Estimated by a model fitted to DFT

formula & functional & work of separation W_sep [J/m²] \\
\hline
cubic CoSi2(110)/cubic LaPb3(100) junction & ML-estimated r2SCAN+rVV10 & 2.11 \\